Surrogate-model predictions

## HfO2 (Pca21), substitutional B on the Hf sublattice next to substitutional Mo on the Hf sublattice
ML-estimated HSE06 results
remark: shallow levels aren't counted
ε(+4/+3) − E_V: 0.18 eV